A fitted model's guesses:

Cu2SiTe2S (Cmc21) / ML-r²SCAN / longitudinal e_max 0.3 C/m²